ML-r2SCAN+rVV10 with HSE06 band edges predicts that trigonal SnSe2(0001) on trigonal SrZn2As2(0001), fit 2 has a valence band step from SrZn2As2 to SnSe2 of -1.08 eV.

ML-RPBE predicts that the (001) facet of intermetallic Cr3Ba2 in I4/mmm, No. 139 has a RPBE adsorption energy of O of -1.88 eV.

an ML model of a dielectric-dependent hybrid + SOC predicts that β-AlxIn1−xGaO3 (x = 0.75)/β-Al0.75In0.5Ga0.75O3, (−201) orientation, at the in-plane lattice constant of β-AlIn0.25Ga0.75O3 (remark: this method failed a lab check) has a valence band step from β-Al0.75In0.5Ga0.75O3 to β-Al0.75In0.25GaO3 of -0.27 eV.

ML-DFT-r2SCAN gives amorphous SiO2/HfO2 with an oxide layer of 75% W and 25% P (remark: a learned potential made the glass; this method failed a lab check; the HfO2 is largely crystalline) a ΔV_th of -0.269 V.